Predictions of a model fitted to DFT for possibly hypothetical materials (not first-principles results)

When orthorhombic SbNaSe3 [Cmc21] is calculated with ML-r2SCAN+rVV10, the electron effective mass m* is 0.5 m_e.
We ran ML-RPBE on a (0001)-oriented surface of hexagonal WRe6Ir [P-6m2] and found that its ΔE_H (RPBE) is -0.6 eV.
We ran ML-r2SCAN+rVV10 with HSE06 band edges on Gd on Hf's site in Tl2HfSe3 [P21/m] (remark: further charges may be stable; 4f levels left out) and found that its E(0/-) - E_VBM is 0.0 eV.
We ran ML-r2SCAN+rVV10 on a dilute O impurity in hexagonal In [P63/mmc] and found that its heat of solution ΔH_sol from the pure element is -1.0 eV.
We ran ML-r²SCAN on a dilute S impurity in cubic Mo [Im-3m] and found that its heat of solution ΔH_sol from the pure element is 1.2 eV.
When Rh(001) on CaTiO3(001) (orthorhombic perovskite structure) is calculated with ML-r2SCAN+rVV10 with HSE06 band edges, the Schottky barrier to the conduction band is 0.6 eV.
We ran ML-r²SCAN on monoclinic AgPS2 [C2/c] and found that its effective hole mass is 1.3 m_e.
We ran ML-r2SCAN+rVV10 on the (10-110) surface of Ra4CaS5 [R-3m] (from the bulk band edges) and found that its IP is 4.5 eV.
We ran ML-r²SCAN on iron-tantalum-cobalt-gallium metallic glass (65 at.% Fe, 13 at.% Ta, 12 at.% Co and 10 at.% Ga) (remark: a learned potential made the glass) and found that its mass density (ρ) is 9.6 g/cc.
We ran ML-r2SCAN+rVV10 with HSE06 band edges on Br on O's site in K3OBr [Pm-3m] (remark: further charges may be stable) and found that its E(+/0) - E_VBM is 2.2 eV.
When monoclinic Al7Ga8Ge8N [C2/m] is calculated with ML-r²SCAN, the formation energy is -0.1 eV atom⁻¹.
We ran ML-HSE06 on the V_O⁰ defect in trigonal Cs6Po2O [P-3m1] (in the oxygen-rich limit) and found that its formation energy E_f is 4.3 eV.
When a-Ta0.9La0.1O2.4 in contact with GaSb is calculated with ML-r2SCAN with hybrid band edges (remark: a learned potential made the glass; this method failed a lab check), the electron injection barrier is 1.4 eV.
When Na migration by the vacancy mechanism in Na3NbO4 [I-43m] (charge: 1, path: the easiest) is calculated with ML-HSE06 on a learned potential's paths, the diffusion barrier is 0.4 eV.
We ran ML-HSE06 on orthorhombic ZnB4O7 [Pmn21] and found that its ε∞ is 3.0.
We ran ML-r2SCAN+rVV10 on P63/mmc Cr2AlC(0001) on Pnma Sb2S3(100) (remark: this method failed a lab check) and found that its work of separation W_sep is 3.0 J/m2.